Learned estimates of DFT results for materials that may not exist (not first-principles results)

Compound, Theory, Remark, n-SBH [eV]
C₄₉-TiSi₂/β-Ga₂O₃(001) contact, ML-r²SCAN with HSE06 band edges, this method failed a lab check, 0.02
Ta₅Si₃/H-terminated diamond(100) contact, ML-r²SCAN with HSE06 band edges, this method failed a lab check, 4.91
Sc5Sn3 on CdS(0001), ML-r²SCAN with HSE06 band edges, this method failed a lab check, -0.35
Nb₃Ga/CdTe(001) contact, ML-r²SCAN with HSE06 band edges, this method failed a lab check, 0.52
AuIn₂/InGaAs₂(110) contact, ML-r²SCAN with HSE06 band edges, this method failed a lab check, 0.09
HfPt₃/SiGe(100) contact, ML-r²SCAN with HSE06 band edges, this method failed a lab check, 0.72
Nb₃Pt/InAlAs₂(001) contact, ML-r²SCAN with HSE06 band edges, this method failed a lab check, 0.56
VIr/AlGaN₂(101̄0) contact, ML-r²SCAN with HSE06 band edges, this method failed a lab check, 1.78